Q: What does ML-r2SCAN with spin–orbit coupling give for Se44H22F4Cl4 (P-1, #2)?
A: The spin-orbit-induced spin splitting in the conduction band is 0.0 meV.

Q: What does ML-r2SCAN with spin–orbit coupling give for AlBeRbO3 (P2_1/m, #11)?
A: The spin-orbit-induced spin splitting in the conduction band is 0.0 meV.

Q: What does ML-r2SCAN with spin–orbit coupling give for CsY3Hf2O9 (R-3m)?
A: The spin-orbit-induced spin splitting in the conduction band is 0.0 meV.

Q: What does ML-r2SCAN with spin–orbit coupling give for Ba3Y4O9 (R-3m)?
A: The spin-orbit-induced spin splitting in the conduction band is 0.0 meV.

Task: estimate the ML-r2SCAN with spin–orbit coupling result for Ca2CeTiO6 (C2/m).
Answer: spin-orbit-induced spin splitting in the conduction band 0.0 meV

Q: What does ML-r2SCAN with spin–orbit coupling give for Fr3TeSe3F3 (R3, #146)?
A: The spin-orbit-induced spin splitting in the conduction band is 1.7 meV.

Q: What does ML-r2SCAN with spin–orbit coupling give for ZrMgN2 (P3m1, #156)?
A: The spin-orbit-induced spin splitting in the conduction band is 0.1 meV.

Task: estimate the ML-r2SCAN with spin–orbit coupling result for Cs2Cu2ThSe4 (C2/m).
Answer: spin-orbit-induced spin splitting in the conduction band 0.0 meV

Task: estimate the ML-r2SCAN with spin–orbit coupling result for Ni4BH9BrNO3 (P-1, #2).
Answer: spin-orbit-induced spin splitting in the conduction band 0.0 meV

Task: estimate the ML-r2SCAN with spin–orbit coupling result for Au2TlRbS2 (Amm2, #38).
Answer: spin-orbit-induced spin splitting in the conduction band 137.0 meV

Q: What does ML-r2SCAN with spin–orbit coupling give for Sc3YAc4Te9S3 (I222, #23)?
A: The spin-orbit-induced spin splitting in the conduction band is 0.1 meV.

Q: What does ML-r2SCAN with spin–orbit coupling give for NH4BaBr3 (P2_1, #4)?
A: The spin-orbit-induced spin splitting in the conduction band is 0.0 meV.

Task: estimate the ML-r2SCAN with spin–orbit coupling result for BeBaSi2S6 (I4/mcm, #140).
Answer: spin-orbit-induced spin splitting in the conduction band 0.0 meV

Q: What does ML-r2SCAN with spin–orbit coupling give for SnNO4 (Pm-3, #200)?
A: The spin-orbit-induced spin splitting in the conduction band is 0.0 meV.

Task: estimate the ML-r2SCAN with spin–orbit coupling result for K2CuRbS2 (C2/m, #12).
Answer: spin-orbit-induced spin splitting in the conduction band 0.0 meV

Task: estimate the ML-r2SCAN with spin–orbit coupling result for GaGeB4CO12 (Amm2).
Answer: spin-orbit-induced spin splitting in the conduction band 0.0 meV